ML-r²SCAN+U shifted to the HSE06 gap predicts that Li6Ni2MnSc2VMo4O16 (space group No. 16) has a Δn (long-wavelength limit) of 0.150.
ML-r²SCAN shifted to the HSE06 gap gives HfZn2S2O2 (space group No. 8) a Δn (long-wavelength limit) of 0.134.
ML-r²SCAN shifted to the HSE06 gap predicts that Ba3Sc2WO9 (space group No. 164) has a Δn (long-wavelength limit) of 0.0040.
ML-r²SCAN shifted to the HSE06 gap gives NaPaO2Se (space group No. 99) a Δn (long-wavelength limit) of 0.28.
ML-r²SCAN+rVV10 shifted to the HSE06 gap predicts that BaSe2F10 (space group No. 15) has a Δn (long-wavelength limit) of 0.083.
ML-r²SCAN+rVV10 shifted to the HSE06 gap gives AgCuGa2S2Se2 (space group C2) a Δn (long-wavelength limit) of 0.054.
ML-r²SCAN+U shifted to the HSE06 gap predicts that AlNi2TeAs2O12 (space group No. 2) has a Δn (long-wavelength limit) of 0.207.
ML-r²SCAN shifted to the HSE06 gap gives Sr2LuAg5S6 (space group No. 12) a Δn (long-wavelength limit) of 0.094.
ML-r²SCAN shifted to the HSE06 gap gives ZnAuF6 (space group No. 148) a Δn (long-wavelength limit) of 0.126.
ML-r²SCAN+rVV10 shifted to the HSE06 gap predicts that RbCs3Na2P2 (space group No. 156) has a Δn (long-wavelength limit) of 0.075.
ML-r²SCAN+rVV10 shifted to the HSE06 gap gives Li4Tl4Sn3OsCl24 (space group No. 166) a Δn (long-wavelength limit) of 0.0267.
ML-r²SCAN+rVV10 shifted to the HSE06 gap gives NaK2InCl4 (space group No. 10) a Δn (long-wavelength limit) of 0.0116.